a-AlLaSiOx (Al:La:Si = 37:34:29); ML-HSE06 (remark: a learned potential made the glass); predicted bandgap with tail states: 5.55 eV
Cr3Si on Ge(110); ML-r2SCAN; interfacial energy σ: 1.94 J m-2